Output of a DFT surrogate for real and hypothetical materials (not first-principles results):

CaSrMg₂S₄ (I4₁/a) was studied in ML-r2SCAN+rVV10, where its shear elastic modulus equals 30 GPa.
Within ML-r2SCAN+rVV10, a-Sn₀.₅₄Hf₀.₄₆O₂ (remark: a learned potential made the glass) is found to have an elastic modulus (E) of 137 GPa.
NiNa₆O₄ (Cmc2₁) was studied in ML-r2SCAN+U, where its effective mass of electrons equals 4 mₑ.
Within ML-r2SCAN, Be4Zn4MoWN8 (P1) is found to have a bulk modulus K of 198 GPa.
Within ML-r2SCAN+rVV10, Si₆H₉NO₇S (P1̄) is found to have a m_h* of 7 mₑ.
Within ML-r2SCAN+rVV10 with HSE06 band edges, MgTe₂ (110) (Pa3̄) with a Co (110) (Fm3̄m) overlayer, lattice match 2 (remark: this method failed a lab check) is found to have an n-type barrier height of 0.9 eV.
Pt on AlGaN2(0001) was studied in ML-r2SCAN with HSE06 band edges (remark: this method failed a lab check), where its n-type barrier height equals 2.5 eV.
Beᵢ diffusion in BeCdSe₂ (P2/m) (ion charge: 2, path: the easiest) was studied in ML-r2SCAN+rVV10 on a learned potential's paths, where its migration energy ΔE_m equals 0.7 eV.
ZrBaSe₂O (P4/mmm) was studied in ML-r2SCAN+rVV10, where its effective mass of electrons equals 0.27 mₑ.
Within ML-HSE06, Te₆As₈S₃O₃ (R3m) is found to have a predicted E_g of 0.9 eV.
Within ML-r2SCAN+rVV10, Hg(NH₂)Cl (mercury(II) amidochloride) (Pmma) is found to have a heat of formation of -0.4 eV per atom.
MnPdF6 (P-1) (at 300 K) was studied in ML-r2SCAN, where its lattice thermal conductivity κ_pure of isotopically pure material equals 6 W m-1 K-1.
Within ML-r2SCAN+rVV10 with HSE06 band edges, a Cs₂S₃ (110) (Cmc2₁)/GdNbO₄ (010) (C2/c) stack (remark: 4f levels left out) is found to have a valence-band edge of Cs₂S₃ above that of GdNbO₄ of 3.3 eV.
a-Al₀.₄₇Si₀.₄₁Ti₀.₁₂O₁.₇₇ was studied in an ML model of a learned potential, where its density ρ equals 2.6 g cm⁻³.
Within ML-r2SCAN+U and HSE06, TiGa₂F₈ (C2/m) is found to have a static dielectric constant ε_0 of 13.
Ga₁₈V₂Ta₇Ti₃ (R3m) was studied in ML-r2SCAN, where its predicted E_g equals 0.0 eV.
the GaAsSb (Sb content 50%)–AlAsSb (Sb content 87.5%) heterointerface, coherently strained to (001)-oriented GaAs was studied in ML-HSE06 + spin-orbit coupling (remark: this method failed a lab check), where its conduction-band edge of AlAs₀.₁₂₅Sb₀.₈₇₅ above that of GaAs₀.₅Sb₀.₅ equals -0.2 eV.
Within ML-r2SCAN, Zr3PtCuAuAl3 (P-6) is found to have a shear elastic modulus of 74 GPa.
Rh (111) on top of V-ended V₃Si (111) was studied in ML-r2SCAN+rVV10 (remark: this method failed a lab check), where its work of separation (WoS) equals 5.2 J m⁻².
A S-for-O substitution in TiO₂ (titania) (P4₂/mnm) (in the growth that favours it most) was studied in ML-r2SCAN with HSE06 band edges (remark: further charges may be stable), where its midgap formation energy equals 1.9 eV.
a-Sr₀.₄₂Si₀.₃₂Al₀.₂₆O₁.₄₅ was studied in ML-HSE06 (remark: a learned potential made the glass), where its predicted band gap including tail states equals 5.2 eV.
Sc₇O₂N₅ (Immm) was studied in ML-PBEsol, where its predicted E_g equals 0.0 eV.
La₂Ca₂O₅ (C2/m) was studied in ML-r2SCAN+U, where its effective mass of electrons equals 1.0 mₑ.
Within ML-r2SCAN, the (0001) facet of Al₂Zr₇C₅ (R3̄m) is found to have a surface energy of 1.8 J m⁻².